Neural-network predictions for known or invented materials.

Calculations on amorphous As5Te81Sb14 with ML-r2SCAN+rVV10 (remark: a learned potential made the glass) yield a Young's modulus of elasticity of 20.2 GPa.